This document contains no calculations or measurements, only machine-learned estimates of what each named method would give. Some random noise has been added.

The neutral binding energy (referenced to the two isolated neutral defects, positive if pairing is favoured) that estimated HSE06 assigns to an interstitial N atom trapped at an empty O lattice site in hexagonal La2O3 is 6.0 eV.
[estimated HSE06] The complex binding energy (sum of the two neutral formation energies minus that of the neutral pair) for the nearest-neighbour configuration of the Ru interstitial and substitutional La on the Si site in 3C-SiC is 2.3 eV.
The entry for zinc-blende AlAs containing Hf at a site normally held by Al and substitutional C on the As site as nearest neighbours (remark: all defects neutral) records the estimated HSE06 pair binding energy as about 2.5 eV.
Q: What is the estimated HSE06 neutral-pair binding energy for an extra Ag atom between lattice sites and the Ti interstitial on neighbouring sites in GaSb (F-43m)? A: 0.9 eV.
The estimated HSE06 prediction for the neutral binding energy (referenced to the two isolated neutral defects, positive if pairing is favoured) of the Si-on-Se substitution next to substitutional Ru on the W site in bulk 2H-WSe2 is 1.0 eV.
[estimated HSE06] The neutral-state binding energy for an extra Fe atom between lattice sites and Cd occupying one Sc site side by side in bixbyite Sc2O3 is 4.85 eV.
The estimated HSE06 prediction for the binding energy of the nearest-neighbour configuration of one Mn atom in an interstitial position and Co occupying one La site in La2O3 (remark: all defects neutral) is about 3.2 eV.
Estimated HSE06 | one Ti atom in an interstitial position and H at a site normally held by O on neighbouring sites in monoclinic HfO2 | neutral-pair binding energy | 1.16 eV
Estimated HSE06 pairing energy (isolated neutral defects minus neutral pair, positive if bound) for substitutional Sn on the B site directly beside the O_As substitutional defect in zinc-blende BAs: about 2.45 eV.
Here the binding energy (drop in energy from two distant neutral defects to one neutral pair) for a pair of adjacent defects in rutile GeO2 comprising Al on the Ge sublattice and the C_i defect is given by estimated HSE06 as 1.4 eV.
